Machine-learning estimates, not calculations

compound; functional; ideal work of separation (W_sep) [J/m2]
Nb4AlC3(0001) (P63/mmc)/CoGe2(201) (Cmce); ML-predicted r2SCAN+rVV10; 4.17